Estimated by a model fitted to DFT

surrogate r2SCAN+rVV10 run on CaO(100)/SrZrN2(10-14) stack finished: W_sep = 1.8 J/m^2
surrogate r2SCAN+rVV10 run on PtSi(101)/Ga2Te5(101) stack (remark: this method failed a lab check: work of separation) finished: W_sep = 1.2 J/m^2
surrogate r2SCAN+rVV10 run on Li3NbO4(110)/CuAlTe2(110) stack finished: W_sep = 0.8 J/m^2
surrogate r2SCAN+rVV10 run on MgPd(110)/CuNbO3(110) stack (remark: this method failed a lab check: work of separation) finished: W_sep = 1.3 J/m^2
surrogate r2SCAN+rVV10 run on Ti6O(0001)/hexagonal CdSe(0001)A stack (remark: this method failed a lab check: work of separation) finished: W_sep = 2.5 J/m^2
surrogate r2SCAN+rVV10 run on Th3N4(0001)/cubic C(111) stack finished: W_sep = 3.3 J/m^2
surrogate r2SCAN+rVV10 run on Ge2As2Te5(0001)/NaHoS2(0001) stack finished: W_sep = 0.3 J/m^2
surrogate r2SCAN+rVV10 run on Au(001)/Si-terminated Mo5Si3(110) (W5Si3 type) interface (remark: this method has passed no lab check, and failed one on pairs that react) finished: W_sep = 2.4 J/m^2
surrogate r2SCAN+rVV10 run on Ni2Ge(100)/LiPb(10-11) stack finished: W_sep = 1.8 J/m^2
surrogate r2SCAN+rVV10 run on P21/m MoTe2(001) on C2/m Ni3Sn4(20-1) finished: W_sep = 0.7 J/m^2
surrogate r2SCAN+rVV10 run on HfMo2(110)/Nb3Ge(100) stack finished: W_sep = 4.8 J/m^2
surrogate r2SCAN+rVV10 run on CaGa2As2(10-14)/BaSb2O6(11-20) stack finished: W_sep = 1.1 J/m^2
surrogate r2SCAN+rVV10 run on TiGe2(010)/B(10-11) stack (remark: this method failed a lab check: work of separation) finished: W_sep = 3.3 J/m^2
surrogate r2SCAN+rVV10 run on CdSiAs2(110)/CaO(100) stack finished: W_sep = 0.4 J/m^2
surrogate r2SCAN+rVV10 run on MgTe2(100)/Sr4As2O(001) stack finished: W_sep = 1.4 J/m^2
surrogate r2SCAN+rVV10 run on Ti2AlN(0001)/NbB2(0001) stack finished: W_sep = 7.3 J/m^2
surrogate r2SCAN+rVV10 run on Fm-3m KCl(100) on P42/mnm FeF2(101) finished: W_sep = 0.5 J/m^2
surrogate r2SCAN+rVV10 run on Cr(110)/Fe3C(110) stack finished: W_sep = 4.4 J/m^2
surrogate r2SCAN+rVV10 run on PdGe(011)/Ta(110) stack finished: W_sep = 3.5 J/m^2
surrogate r2SCAN+rVV10 run on Y(0001) on Si-ended Ti3SiC2(0001) (312 MAX structure) (remark: this method has passed no lab check, and failed one on pairs that react) finished: W_sep = 3.8 J/m^2
surrogate r2SCAN+rVV10 run on YZn(100)/Ir(110) stack finished: W_sep = 4.8 J/m^2
surrogate r2SCAN+rVV10 run on SrO(100)/SrCl2(111) stack finished: W_sep = 0.3 J/m^2
surrogate r2SCAN+rVV10 run on Ti3O(0001)/AlSb(100) stack (remark: this method failed a lab check: work of separation) finished: W_sep = 2.8 J/m^2
surrogate r2SCAN+rVV10 run on Pnma BaCu2S2(100) on I41/amd TiO2(101) finished: W_sep = 0.9 J/m^2